Estimated by a model fitted to DFT

formula & theory & work of separation [J m-2] \\
\hline
cubic BaF$_2$(111)/rhombohedral Ba$_3$V$_2$O$_8$(0001) interface & estimated r²SCAN+rVV10 & 0.3 \\